Task: estimate the ML-r²SCAN result for the Mg-Al-Au compound MgAlAu₂ in I4/mmm, no. 139.
Answer: elastic stiffness constant C44 50.2 GPa

Q: What does ML-r²SCAN give for MnSc2GeS6 in R3?
A: The elastic stiffness constant C44 is 38.2 GPa.

Q: What does ML-r²SCAN give for the U-Ga-Zn-Al compound U₃GaZn₂Al₃ in P6̄2m, no. 189?
A: The elastic stiffness constant C44 is 67.3 GPa.

Q: What does ML-r²SCAN give for GeMgN₅Sc₃ in P1, no. 1?
A: The elastic stiffness constant C44 is 124.0 GPa.

Task: estimate the ML-r2SCAN+U result for YCrWO₆ (yttrium chromium tungsten oxide) in P1̄, no. 2.
Answer: elastic stiffness constant C44 83.7 GPa

Task: estimate the ML-r²SCAN result for GaLa₂O₉RhW in P2, no. 3.
Answer: elastic stiffness constant C44 70.6 GPa

Q: What does ML-r²SCAN give for the Sc-Cu-Ag compound Sc₅CuAg₄ in P4/mmm, no. 123?
A: The elastic stiffness constant C44 is 48.2 GPa.

Q: What does ML-r²SCAN give for Sc₃Ni₄V₄O₂ (scandium nickel vanadium oxide) in I4/mmm, no. 139?
A: The elastic stiffness constant C44 is 76.2 GPa.

Task: estimate the ML-r²SCAN result for the Ca-W-Ir compound CaWIr in P4/nmm, no. 129.
Answer: elastic stiffness constant C44 35.7 GPa

Task: estimate the ML-r2SCAN+rVV10 result for Sn₁₅TiO₁₇ (tin titanium oxide) in Pmm2, no. 25.
Answer: elastic stiffness constant C44 16.7 GPa

Q: What does ML-r2SCAN+rVV10 give for Ba₂MgSnS₅ (barium magnesium tin sulfide) in Cmc2₁, no. 36?
A: The elastic stiffness constant C44 is 17.9 GPa.

Q: What does ML-r²SCAN give for the Co-Ru-Rh compound CoRuRh in I4̄, no. 82?
A: The elastic stiffness constant C44 is 162.6 GPa.

Task: estimate the ML-r²SCAN result for the Sr-Ca-Ni compound Sr₂Ca₆Ni in Pn3̄m, no. 224.
Answer: elastic stiffness constant C44 11.6 GPa

Q: What does ML-r²SCAN give for the Hf-Pt-Ga compound HfPt₂Ga₂ in P4/nmm, no. 129?
A: The elastic stiffness constant C44 is 43.3 GPa.

Q: What does ML-r2SCAN+rVV10 give for Lu3Mn6Ge4O21 in Pbam?
A: The elastic stiffness constant C44 is 64.0 GPa.

Q: What does ML-r²SCAN give for the Ti-Ga-Zn-Sn compound TiGaZnSn in Pmmm, no. 47?
A: The elastic stiffness constant C44 is 47.8 GPa.

Task: estimate the ML-r²SCAN result for Sc10Zn8PdAu5 in P6mm.
Answer: elastic stiffness constant C44 38.2 GPa

Q: What does ML-r²SCAN give for In₃Pt₂RhY₂Zr in Amm2, no. 38?
A: The elastic stiffness constant C44 is 44.7 GPa.

Task: estimate the ML-r²SCAN result for C₂SSbSc₄ in P6̄m2, no. 187.
Answer: elastic stiffness constant C44 72.9 GPa

Q: What does ML-r2SCAN+U+rVV10 give for Cs₂NaGaBr₆ (cesium sodium gallium bromide) in Fm3̄m, no. 225?
A: The elastic stiffness constant C44 is 15.7 GPa.

Task: estimate the ML-r2SCAN+rVV10 result for Cd2SnI6 in P-3.
Answer: elastic stiffness constant C44 7.1 GPa

Task: estimate the ML-r²SCAN result for Mo2Al in P-3m1.
Answer: elastic stiffness constant C44 98.0 GPa

Task: estimate the ML-r2SCAN+rVV10 result for lanthanum yttrium oxide (LaYO₃) in Cmcm, no. 63.
Answer: elastic stiffness constant C44 53.4 GPa

Q: What does ML-r2SCAN+U give for SrFeInO4 in Cmcm?
A: The elastic stiffness constant C44 is 24.0 GPa.